Estimates, from a fitted model

Columns: ML-estimated Young's modulus [GPa]; ML-estimated room-temperature thermal conductivity [W m⁻¹ K⁻¹]; ML-estimated volume per atom [Å³]; ML-estimated ΔH_f [eV/at.]
GdSi2B2 | 213, 32.9, 13.88, -0.52
GeLa2O4S | 118, 2.47, 16.45, -3.0
WCl | 47.5, 9.5, 20.9, -0.44
Nb2C | 287, 37.6, 13.89, -0.60
PdIr2FeZr2 | 236, 7.3, 16.07, -0.69
Na2RbTe17 | 23.9, 0.67, 35.3, -0.24
MoHf5C6 | 448, 17.9, 12.10, -0.9
Ti0.82Hf0.18N | 448, 44.2, 10.02, -1.8
SnMn (No. 88) | 105, 8.6, 18.45, -0.08
Nd1.77La0.23Zr2O7 | 218, 1.70, 13.92, -3.8
Al0.75Ga0.25H10C2N | 14.4, 2.09, 9.71, -0.23
Pt3Si | 183, 5.4, 14.41, -0.59
AlNV2 | 286, 27.9, 11.56, -0.8
CNb0.54Ti0.46 | 508, 40.2, 10.69, -0.9
Mn4HfZr4N | 181, 3.61, 16.52, -0.51
Si0.73Ge0.27 | 144, 53, 20.6, -0.05
Ti3Al0.88Ga0.22C1.8 (P63/mmc) | 287, 29.0, 12.97, -0.8
Ta5Si2C3 | 337, 20.2, 13.00, -0.61
HoFe3.85Ni0.15P12 | 280, 7.1, 13.81, -0.57
Nb3.3Fe9.7 | 215, 22.0, 12.83, -0.07
C3Cr2Ce2 | 173, 5.3, 14.01, -0.43
V0.83Ti0.17 | 105, 16.0, 14.43, -0.04
S0.62Rh3.38 | 228, 17.2, 14.10, -0.11
Sb7Te | 53, 11.6, 30.7, -0.05